Learned estimates of DFT results for possibly hypothetical materials (not calculations).

ML-DFT-r2SCAN run on CaY3Ta3S10 [Cmmm] finished: permittivity at 633 nm (ε2) = 3
ML-DFT-r2SCAN run on Mn4Nb12V3Ga3Si9Mo [P4mm] finished: permittivity at 633 nm (ε2) = 25
ML-DFT-r2SCAN run on La2Ni2Zn [Cmmm] finished: permittivity at 633 nm (ε2) = 20
ML-DFT-r2SCAN run on Zr2Ti5Co2Zn [P4/mbm] finished: permittivity at 633 nm (ε2) = 24
ML-DFT-r2SCAN run on Nb2ZnCoSi3Ni2 [C2/m] finished: permittivity at 633 nm (ε2) = 22
ML-DFT-r2SCAN run on Dy2AuIn6Si4 [R-3m] finished: permittivity at 633 nm (ε2) = 29
ML-DFT-r2SCAN run on CdTi2Pt9 [P4/mmm] finished: permittivity at 633 nm (ε2) = 45
ML-DFT-r2SCAN run on NbFe4Al [F-43m] finished: permittivity at 633 nm (ε2) = 27
ML-DFT-r2SCAN run on Sc2Mg2Ag3 [R-3m] finished: permittivity at 633 nm (ε2) = 13
ML-r²SCAN+rVV10 run on Ba2InBi2 [Cmc21] finished: permittivity at 633 nm (ε2) = 11
ML-DFT-r2SCAN run on SrMgSi2 [Cmcm] finished: permittivity at 633 nm (ε2) = 11
ML-DFT-r2SCAN run on Hf2Pt4Cu3 [C2/m] finished: permittivity at 633 nm (ε2) = 22
ML-DFT-r2SCAN run on Hf5Pd9P7 [P-6] finished: permittivity at 633 nm (ε2) = 20
ML-DFT-r2SCAN run on NaHf9In2N5 [Fm-3m] finished: permittivity at 633 nm (ε2) = 19
ML-DFT-r2SCAN run on BaPt2GaSi [P4/nmm] finished: permittivity at 633 nm (ε2) = 13
ML-r²SCAN+rVV10 run on W2GeSiTe2 [P-4m2] finished: permittivity at 633 nm (ε2) = 10